Estimates, from a fitted model

For each compound: ML-estimated E_g [eV]; ML-estimated average atomic volume [Å³/atom]; ML-estimated heat conductivity [W/(m K)]; ML-estimated static permittivity; ML-estimated highest optical phonon frequency [cm⁻¹]
TlBiP₂Se₀.₃S₅.₇: 1.8 24.0 0.64 25.5 561
yttrium dysprosium manganese oxide Y₀.₉₇Dy₀.₀₃MnO₃: 1.3 12.07 3.08 18.0 670
bismuth dysprosium vanadium oxide Bi₀.₄Dy₀.₆VO₄ [#141]: 2.8 13.84 3.04 20.3 904
AgCdRbS2: 2.5 25.9 0.71 10.5 297
cesium rubidium tin iodide Cs₀.₉₂Rb₀.₀₈SnI₃ [#62]: 1.5 44.8 0.291 22.2 116
Tb₄AlSbS₈.₉₅Te₀.₀₅: 2.2 22.0 0.76 18.2 441
Ga₂S₁.₂Se₁.₈: 2.5 23.6 2.06 9.6 372
sodium cerium selenide NaCeSe₃: 1.6 27.2 1.10 14.4 236
Bi₆Ge₃Ni₂Te₁₄: 0.17 29.3 0.71 116 174
strontium lead selenide Sr₀.₁₃Pb₀.₈₇Se: 0.54 29.0 0.89 165 85.6
Cl₂CuI₂Na₂: 1.5 28.9 0.67 6.8 268
Ti2Cu2P2S11: 1.3 20.4 2.04 14.4 571
CsK0.04Rb0.96Sb2S8: 2.3 29.1 0.71 11.6 441
K2BiP2S7: 2.1 25.9 0.78 14.3 567
Cs₃Sb₀.₄Bi₁.₆Cl₉: 2.9 33.4 0.297 11.1 303
nickel gallium selenide NiGa₂Se₄: 1.2 22.4 3.68 11.4 309
Cs6Na6Rb3Sb5: 0.9 39.1 0.492 14.3 164
GdH₂MoO₈P: 3.9 12.23 1.92 8.9 2058
CdK₂O₆S₂: 5.3 15.63 1.43 7.9 1018
Co₄H₂O₉Sr₂: 1.4 10.75 3.82 12.6 1536
barium manganese titanium oxide Ba₃MnTi₂O₉: 2.5 13.01 2.21 44.2 713
cesium rubidium gold iodide Cs₀.₂Rb₀.₈AuI₃: 1.1 41.3 0.428 10.2 183
Ca₃Si₀.₈₅Ge₀.₁₅O [#74]: 0.8 21.2 1.43 28.4 411
Be5Pt0.8Rh0.2: 0.61 8.98 20.0 21.8 828
LaMnPS: 0.9 21.7 3.54 18.3 345
K2BeTe2: 3.2 33.1 1.40 7.8 521
Rb2SSeO6 [Pnma]: 5.4 17.43 0.93 6.1 1164
Zr₀.₈₁Ta₁.₁₉N₃.₀₃O₀.₁₂: 1.7 11.17 4.69 63 848
GeS2O6: 5.8 14.21 4.76 6.2 1073
Rb₀.₉Cs₀.₁Nb₃Te₂O₁₂: 3.5 15.15 1.34 44.5 947
CsSb₀.₉₆As₀.₀₄: 0.61 45.8 0.56 11.6 180
Ni₀.₉₉₄Sb₀.₀₀₆O [#166]: 3.8 9.10 24.0 12.2 435